# Machine-learning estimates for possibly hypothetical materials (not first-principles results)

Formula  Symmetry  System  Theory  Result
tetragonal Au<sub>6</sub>P<sub>2</sub>Sc  P4/mmm  (001) facet  ML-DFT-r2SCAN  *CH<sub>3</sub> adsorption energy ΔE from r2SCAN 0.69 eV
hexagonal Fe<sub>2</sub>PdTi  P6<sub>3</sub>/mcm  (11-22) facet  ML-DFT-r2SCAN  meta-GGA (r2SCAN) adsorption energy for *H -0.78 eV
orthorhombic Cd<sub>2</sub>HgS<sub>3</sub>  Fdd2  (010) facet  ML-DFT-r2SCAN  *CO adsorption energy ΔE from r2SCAN -0.33 eV
EuAl2Se4  Cccm  (010) surface  an ML model of the study of adsorption in HSE06 (starting from r2SCAN's structures)  OH adsorption energy (HSE06) 0.05 eV
rhombohedral Ca<sub>4</sub>MgSr<sub>5</sub>Te<sub>10</sub>  R3m  (11-26) facet  an ML model of the study of adsorption in HSE06 (starting from r2SCAN's structures)  HSE06-calculated oxygen adsorption energy ΔE_O 0.83 eV
orthorhombic Au<sub>8</sub>PdY<sub>2</sub>  Immm  (100) facet  an ML model of the study of adsorption in HSE06 (starting from r2SCAN's structures)  HSE06-calculated hydrogen adsorption energy ΔE_H -0.18 eV
triclinic Al<sub>3</sub>BiLaS<sub>9</sub>Sb  P-1  (100) facet  an ML model of the study of adsorption in HSE06 (starting from r2SCAN+rVV10's structures)  HSE06-calculated hydrogen adsorption energy ΔE_H 0.75 eV
CuSn2  Fm-3m  (111) surface  ML-RPBE  adsorption energy of atomic oxygen at the GGA-RPBE level 1.07 eV
NdCoSb2  P4/nmm  (103) surface  ML-DFT-r2SCAN  *CH<sub>3</sub> adsorption energy ΔE from r2SCAN 0.40 eV
trigonal Be<sub>3</sub>Te<sub>4</sub>Zn  P3m1  (10-10) facet  ML-DFT-r2SCAN  meta-GGA (r2SCAN) adsorption energy for *H 1.14 eV
Rh2In  P-3m1  (01-11) surface  ML-BEEF-vdW, on RPBE's structures  BEEF-vdW hydrogen adsorption energy E<sub>ads</sub> -0.50 eV
tetragonal ordered AlSb<sub>0.75</sub>As<sub>0.25</sub>  I-42m  (102) facet  ML-RPBE  adsorption energy of atomic nitrogen at the GGA-RPBE level 0.82 eV
tetragonal CuLiP  P4/nmm  (001) facet  an ML model of the study of adsorption in HSE06 (starting from r2SCAN's structures)  HSE06-calculated nitrogen adsorption energy ΔE_N 0.51 eV
triclinic Ga<sub>3</sub>Sc<sub>3</sub>Ti<sub>5</sub>  P-1  (001) facet  ML-DFT-r2SCAN  meta-GGA (r2SCAN) adsorption energy for *C 0.43 eV
hexagonal GaO<sub>3</sub>Sc  P6<sub>3</sub>cm  (11-20) facet  ML-DFT-r2SCAN  meta-GGA (r2SCAN) adsorption energy for *C 4.62 eV
trigonal Au<sub>2</sub>B<sub>4</sub>Mo  P-3m1  (0001) facet  an ML model of the study of adsorption in HSE06+D4 (starting from r2SCAN's structures)  ΔE<sub>ads</sub> of H (HSE06-D4) 0.02 eV
hexagonal Rh<sub>3</sub>W  P-6m2  (0001) facet  ML-DFT-r2SCAN  meta-GGA (r2SCAN) adsorption energy for *H -0.72 eV
cubic HfSn  F-43m  (100) facet  ML-RPBE  adsorption energy of CO calculated with the RPBE functional -1.06 eV
orthorhombic SbVZr  Pnma  (210) facet  ML-BEEF-vdW, on RPBE's structures  adsorption energy ΔE<sub>ads</sub> of CO calculated with the BEEF-vdW functional -2.11 eV
cubic Cu<sub>2</sub>FeHf  Fm-3m  (331) facet  ML-DFT-r2SCAN  *HCOO adsorption energy ΔE from r2SCAN -3.42 eV
LaIrAl4  Immm  (101) surface  ML-DFT-r2SCAN  meta-GGA (r2SCAN) adsorption energy for *H -0.69 eV
cubic Cu<sub>6</sub>N<sub>8</sub>Ti  Fm-3m  (111) facet  ML-RPBE  adsorption energy of atomic hydrogen at the GGA-RPBE level -0.74 eV
orthorhombic Al<sub>5</sub>Cu<sub>4</sub>Sr<sub>2</sub>  Fmmm  (111) facet  ML-RPBE  adsorption energy of CO calculated with the RPBE functional -0.98 eV
cubic Au<sub>3</sub>Ba<sub>2</sub>Sr<sub>2</sub>  I2<sub>1</sub>3  (100) facet  ML-RPBE  adsorption energy of atomic hydrogen at the GGA-RPBE level -0.35 eV
tetragonal Co<sub>2</sub>Ga<sub>3</sub>In<sub>7</sub>Ti<sub>2</sub>  I4mm  (001) facet  ML-DFT-r2SCAN  meta-GGA (r2SCAN) adsorption energy for *H -0.06 eV
Mg2Fe3Sb2  R3m  (0001) surface  ML-RPBE  adsorption energy of atomic carbon at the GGA-RPBE level 2.92 eV
triclinic Ir<sub>23</sub>Se<sub>32</sub>  P1  (100) facet  an ML model of the study of adsorption in HSE06+D4 (starting from r2SCAN's structures)  ΔE<sub>ads</sub> of H (HSE06-D4) -0.85 eV
orthorhombic AsLa  Cmcm  (010) facet  ML-BEEF-vdW, on RPBE's structures  BEEF-vdW carbon adsorption energy E<sub>ads</sub> 3.57 eV
tetragonal CuPbPd<sub>5</sub>Ta<sub>3</sub>  P4/mmm  (001) facet  ML-RPBE  adsorption energy of atomic hydrogen at the GGA-RPBE level 0.07 eV
orthorhombic Ca<sub>3</sub>Ge<sub>7</sub>Ir<sub>8</sub>Si  Amm2  (001) facet  ML-RPBE  adsorption energy of atomic hydrogen at the GGA-RPBE level -0.36 eV
trigonal C<sub>2</sub>MoSn<sub>2</sub>Ti<sub>3</sub>  P3m1  (0001) facet  ML-RPBE  adsorption energy of atomic hydrogen at the GGA-RPBE level -1.08 eV
cubic B<sub>16</sub>Rh<sub>13</sub>  I-43m  (110) facet  ML-DFT-r2SCAN  *OH adsorption energy ΔE from r2SCAN -1.26 eV